These calculated values have been blurred a little, so none is exact

4H-SiC, H interstitial beside Sc replacing a Si atom / approximate HSE06 / charge-neutral pair binding energy: 3.99 eV
beta-Ga2O3 in C2/m, substitutional N on the O site directly beside substitutional Cl on the O site / approximate HSE06 / binding energy for all-neutral constituents: 2.71 eV
α-quartz SiO2, 1NN complex of Hf substituting for Si with a single Si vacancy / approximate HSE06 (remark: the host may rearrange around Hf_Si–v_Si(-1); Hf_Si–v_Si can rearrange into a lower defect) / reaction energy gain for Hf_Si(0) + v_Si(-1) → Hf_Si–v_Si(-1): 4.14 eV
InP in F-43m, +1 state of Co in interstitial configuration, zinc-blende, unpaired electrons: 2 / approximate r2SCAN (remark: The search reached its limit of time before it had tried every likely hop, so a lower path is likelier than usual) / migration barrier (in all three dimensions): 0.13 eV
diamond cubic Si in Fd-3m, one As atom in place of a host Si atom immediately neighbouring a single Cl interstitial / approximate HSE06 / charge transition level (+2/0) below the conduction band minimum: -0.18 eV
β-Si3N4 in P63/m, Mg in place of one Si atom paired with a N vacancy / approximate HSE06 / ε(-2/-3) referenced to the valence band edge: 4.62 eV
Hf0.5Zr0.5O2 in hafnia's polar orthorhombic form, with Hf and Zr in alternate (001) planes, nearest-neighbor pair of a Sr_Hf substitution and lanthanum at a hafnium site / approximate HSE06 / Fermi-level-dependent binding energy at mid-gap: -0.5 eV
rhombohedral LaAlO3, Mg_Al-V_La pair / approximate HSE06 (remark: the host may rearrange around Mg_Al–v_La(+1); a lower state of Mg_Al–v_La(+1) may be missing) / binding energy of the +1 complex: 1.41 eV